Q: What does ML-r2SCAN with HSE06 band edges give for a film of RhGe on Si(001) (remark: this method failed a lab check)?
A: The φ$_{Bn}$ is 0.61 eV.

Q: What does ML-HSE06+SOC give for the interface of In$_{0.25}$Ga$_{0.75}$As$_{0.6875}$Sb$_{0.3125}$ with AlPSb (68.75% Sb), pseudomorphic on GaAs$_{0.4375}$Sb$_{0.5625}$(110) (remark: this method failed a lab check)?
A: The band offset VBM(In$_{0.25}$Ga$_{0.75}$As$_{0.6875}$Sb$_{0.3125}$) − VBM(AlP$_{0.3125}$Sb$_{0.6875}$) is 0.24 eV.

Q: What does ML-HSE06 hybrid DFT give for Zn at the Al position (ZnAl) in aluminum phosphide [F$\bar{4}$3m] (remark: further charges may be stable)?
A: The (0/−1) CTL above the VBM is 0.22 eV.

Task: estimate the ML-r2SCAN+rVV10 result for Hf2Cu5Te2 [I4/mmm].
Answer: bulk elastic modulus 60 GPa

Q: What does ML-r2SCAN meta-GGA give for SrLa$_{2}$Se$_{4}$ [R3]?
A: The bulk elastic modulus is 50.9 GPa.

Q: What does ML-r2SCAN and r2SCAN+rVV10 give for MgZn2Se3 [Imm2]?
A: The total (electronic + ionic) dielectric constant is 8.3.

Task: estimate the ML-r2SCAN meta-GGA result for K$_{2}$SrSnF$_{6}$ [P1].
Answer: m$_{e}$* 1.23 m0

Q: What does ML-r2SCAN meta-GGA give for amorphous Hf60La32Mg8 oxide (remark: a learned potential made the glass)?
A: The static relative permittivity ε$_{r}$ is 20.9.

Task: estimate the ML-r2SCAN meta-GGA result for amorphous La oxynitride with 33% N (remark: a learned potential made the glass).
Answer: static relative permittivity ε$_{r}$ 27.8

Q: What does ML-HSE06+SOC give for the interface of In$_{0.25}$Ga$_{0.75}$As$_{0.0625}$P$_{0.9375}$ with MgSSe (6.25% Se), pseudomorphic on GaAs(001) (remark: this method failed a lab check)?
A: The band offset CBM(MgS$_{0.9375}$Se$_{0.0625}$) − CBM(In$_{0.25}$Ga$_{0.75}$As$_{0.0625}$P$_{0.9375}$) is 0.31 eV.

Q: What does ML-r2SCAN meta-GGA give for the CuPd$_{7}$ (112) surface [I4/mmm]?
A: The γ$_{surf}$ is 1.63 J m-2.

Q: What does ML-r2SCAN+U give for CsGdMo$_{2}$O$_{8}$ [Pccm]?
A: The ΔE$_{f}$ is -2.56 eV/atom.

Task: estimate the ML-r2SCAN meta-GGA result for the sodium tellurate dihydrate (101) surface [C2/m].
Answer: IP 6.48 eV

Q: What does ML-r2SCAN meta-GGA give for the (100) surface of RaVO2(PO4) [P21/c]?
A: The γ$_{surf}$ is 0.49 J m-2.

Q: What does ML-r2SCAN meta-GGA give for VIr$_{2}$Rh [F$\bar{4}$3m]?
A: The Drude plasma frequency is 5.47 eV.

Task: estimate the ML-r2SCAN+rVV10 with HSE06 band edges result for a SrGa$_{4}$(103) [I4/mmm] contact on SiC(110) [F$\bar{4}$3m] (remark: this method failed a lab check).
Answer: φ$_{Bn}$ 0.60 eV

Task: estimate the ML-r2SCAN+rVV10 with HSE06 band edges result for a FeCo(110) [Pm$\bar{3}$m] contact on Ar(100) [Fm$\bar{3}$m] (remark: this method failed a lab check).
Answer: φ$_{Bn}$ 4.08 eV

Task: estimate the ML-r2SCAN meta-GGA result for dilute-limit Rh incorporation in fcc palladium.
Answer: heat of solution ΔH$_{sol}$ from the pure element 0.22 eV

Q: What does ML-HSE06 hybrid DFT give for amorphous Se$_{74}$Sb$_{15}$Ge$_{11}$ (remark: a learned potential made the glass)?
A: The predicted band gap excluding tail states is 1.92 eV.

Task: estimate the ML-r2SCAN with HSE06 band edges result for a film of PtTe on ZnSe(001) (remark: this method failed a lab check).
Answer: φ$_{Bn}$ 1.66 eV

Q: What does ML-r2SCAN+rVV10 give for the Y$_{3}$MnAl$_{3}$O$_{10}$ (100) surface [Pca2$_{1}$]?
A: The IP is 4.26 eV.

Task: estimate the ML-r2SCAN meta-GGA result for a film of BeCo on ZnO(000$\bar{1}$).
Answer: energy per unit interface area -1.78 J m-2

Task: estimate the ML-HSE06 hybrid DFT result for Eu$_{8}$Ga$_{7}$CrO$_{24}$ [P$\bar{1}$].
Answer: ΔE$_{f}$ -2.56 eV/atom

Task: estimate the ML-r2SCAN meta-GGA result for BaZnAl [P2$_{1}$3].
Answer: bulk elastic modulus 36.2 GPa